Estimated by a model fitted to DFT

At the ML-HSE06 level, the nearest-neighbour configuration of K at a site normally held by In and the Cd-on-In substitution in cubic InP [F-43m] shows a E_B (neutral) of 0.52 eV.
According to ML-predicted HSE06, an In_Zr substitution paired with a Ti_Zr substitution in HfZrO4 [Pc] (an ordered alloy) (remark: shallow levels aren't counted) has a thermodynamic charge transition level (-1/-2) from the valence band of 3.99 eV.
According to ML-estimated HSE06, the K_i-Li_i complex in α-quartz SiO2 (remark: shallow levels aren't counted) has an energy of the +2/0 transition below the conduction band bottom of 2.75 eV.
At the ML-predicted HSE06 level, an Ag_Hf substitution next to Nb at a Hf site in monoclinic HfO2 shows a complex binding energy with E_F at mid-gap of 0.97 eV.
According to surrogate r2SCAN, Co interstitial with charge 0 in 3C-SiC has a diffusion barrier of 1.79 eV.
At the ML-estimated HSE06 level, the nearest-neighbour configuration of B on the Al sublattice and one Ga atom in place of a host Al atom in α-Al2O3 [R-3c] shows a binding energy for B_Al(0) + Ga_Al(0) → B_Al–Ga_Al(0) of 0.12 eV.
At the ML-HSE06 level, the 1NN complex of Cu at an interstitial site with the Fe interstitial in silicon shows a binding energy (positive if they attract) (Cu_i(0) + Fe_i(0) → Cu_i–Fe_i(0)) of 0.42 eV.
At the ML-estimated r2SCAN level, the interstitial As atom in charge state +5 in crystalline InGaZnO4, with Ga and Zn ordered in rows shows an activation energy for migration of 2.04 eV.
At the surrogate HSE06 level, the Au_C-Si_C complex in diamond shows a binding energy (positive if they attract) (Fermi level at the conduction band's bottom) of -0.24 eV.
At the estimated HSE06 level, B on Ga's site next to Sr on Ga's site in wurtzite GaN shows a pair binding energy at total charge +1 of 1.07 eV.
At the ML-predicted HSE06 level, the first-neighbour pair formed by Fe at a site normally held by Ge and Mo on the Ge sublattice in quartz-type GeO2 shows a binding energy (positive if they attract) (Fermi level at the conduction band's bottom) of 0.35 eV.
According to surrogate HSE06, the Mo_Ga-V_O complex in beta-Ga2O3 [C2/m] has a complex binding energy with E_F at the conduction band's bottom of 0.4 eV.